ML estimates for materials that may not exist.

Ba(PF₆)₂ in Pm-3m by ML-DFT-HSE06 => estimated band gap 9.66 eV
C₇H₄OF₂ in P-1 by ML-DFT-HSE06 => estimated band gap 3.79 eV
Cu₂GeGaTe₄ in I-42m by ML-DFT-HSE06 => estimated band gap 0.00 eV
BaSi(CO3)2 in R-3 by ML-DFT-HSE06 => estimated band gap 6.08 eV
Sr3LuRhO6 in I4/m by ML-DFT-HSE06 => estimated band gap 3.78 eV
AlAsO4·H2O in P-1 by ML-DFT-HSE06 => estimated band gap 5.99 eV
SmAu₂Zn₉ in I4₁/amd by ML-DFT-HSE06 (remark: 4f levels left out) => estimated band gap 0.00 eV
BaPbO₂ in P2₁/m by ML-DFT-HSE06 => estimated band gap 2.97 eV
Cr₂PtO₅ in Cmcm by ML-GW (G0W0@r2SCAN) => estimated band gap 1.69 eV
LaPS₄ in I4₁/acd by ML-DFT-HSE06 => estimated band gap 3.51 eV
Cd2MnTeO6 in P21/c by ML-DFT-HSE06 => estimated band gap 1.83 eV
Si10H8O5 in Pm by ML-DFT-HSE06 => estimated band gap 3.06 eV